Estimates for ideal, clean interfaces

Formula & Method & Remark & Work of separation [J/m²] \\
\hline
CoSi₂(110) [Fm-3m]/Li₃Sb(110) [Fm-3m] & ML-r²SCAN+rVV10 & this method failed a lab check: work of separation & 1.56 \\
SrTl(111) [Pm-3m]/YSe(100) [Fm-3m] & ML-r²SCAN+rVV10 & - & 0.85 \\
CaZn₂P₂(0001) [P-3m1]/MoS₂(0001) [R3m] & ML-r²SCAN+rVV10 & - & 0.35 \\
Mo₂N(001) [I4₁/amd]/PtSn(10-10) [P6₃/mmc] & ML-r²SCAN+rVV10 & - & 1.88 \\
NbRh₃(110) [Pm-3m]/CsBr(110) [Pm-3m] & ML-r²SCAN+rVV10 & this method failed a lab check: work of separation & 0.75 \\
Mg₂Si(111) [Fm-3m]/Bi₂Te₃(0001) [R-3m] & ML-r²SCAN+rVV10 & - & 0.66 \\
Y₅Si₃(0001) [P6₃/mcm]/ZnTiO₃(0001) [R-3] & ML-r²SCAN+rVV10 & this method failed a lab check: work of separation & 2.51 \\
Ca₃BiN(100) [Pm-3m]/MgSb₂O₆(001) [P4₂/mnm] & ML-r²SCAN+rVV10 & - & 2.87 \\
Sr₃SnO(100) [Pm-3m]/HfO₂(001) [P4₂/nmc] & ML-r²SCAN+rVV10 & this method failed a lab check: work of separation & 1.89 \\
WB₂(0001) [P6₃/mmc]/MnF₂(100) [P4₂/mnm] & ML-r²SCAN+rVV10 & this method failed a lab check: work of separation & 1.84 \\
RbHoS₂(11-20) [R-3m]/CaO₂H₂(0001) [P-3m1] & ML-r²SCAN+rVV10 & - & 0.49 \\
Imma NiFe2O4(100) [spinel (110)] on P-4m2 InGaP2(100) [zincblende (110)] & ML-r²SCAN+rVV10 & - & 1.54 \\
P6/mmm LaZn5(10-10) on P63mc AlN(11-20) & ML-r²SCAN+rVV10 & this method failed a lab check: work of separation & 1.74 \\
Cmcm ZrSi(010) on P63mc CuI(10-10) & ML-r²SCAN+rVV10 & this method failed a lab check: work of separation & 0.84 \\
CaAg(001) [Cmcm]/LaCu₂(10-10) [P6/mmm] & ML-r²SCAN+rVV10 & - & 2.14 \\
Zr₅Te₄(100) [I4/m]/HfTe₂(0001) [P-3m1] & ML-r²SCAN+rVV10 & - & 0.3 \\
F-43m YNiBi(100) on Fm-3m Li3Sb(100) & ML-r²SCAN+rVV10 & - & 1.63 \\
LaMg₂(100) [Fd-3m]/TmIn₃(110) [Pm-3m] & ML-r²SCAN+rVV10 & - & 2.06 \\
P63/mmc AuSn(0001) on Pm-3m TbMg(100) & ML-r²SCAN+rVV10 & - & 3.3 \\
TmMg(100) [Pm-3m]/CsPbBr₃(010) [Pnma] & ML-r²SCAN+rVV10 & this method failed a lab check: work of separation & 1.79 \\
P42/mnm TaO2(100) on P-3m1 Ti2O(10-10) & ML-r²SCAN+rVV10 & - & 4.64 \\
Ta₅Si₃(110) [I4/mcm]/SrTl(111) [Pm-3m] & ML-r²SCAN+rVV10 & - & 2.25 \\
Ru(0001) on a TiSi(110) substrate & ML-r²SCAN+rVV10 & this method has passed no lab check, and failed one on pairs that react & 4.26 \\
NbIr₃(110) [Pm-3m]/V₃Ge(110) [Pm-3n] & ML-r²SCAN+rVV10 & - & 7.01 \\
Cu₃VSe₄(110) [P-43m]/BaB₂Se₆(001) [Cmce] & ML-r²SCAN+rVV10 & - & 0.5 \\
AlB₂(0001) [P6/mmm]/Ag(111) [Fm-3m] & ML-r²SCAN+rVV10 & - & 2.3 \\
I4/mmm La2BiO2(103) on Pnma Cr3C2(001) & ML-r²SCAN+rVV10 & - & 1.98 \\
Cmce CoGe2(201) on P63/mmc Ti3SiC2(0001) & ML-r²SCAN+rVV10 & - & 4.5 \\
NbAs(101) [I4₁md]/In(001) [I4/mmm] & ML-r²SCAN+rVV10 & - & 1.91 \\
NaI(100) [Fm-3m]/CdCl₂(0001) [R-3m] & ML-r²SCAN+rVV10 & - & 0.16 \\
BaF₂(111) [Fm-3m]/BN(111)A [F-43m] & ML-r²SCAN+rVV10 & - & 0.94 \\
ScAl₃(111) [Pm-3m]/Dy(0001) [P6₃/mmc] & ML-r²SCAN+rVV10 & - & 2.44 \\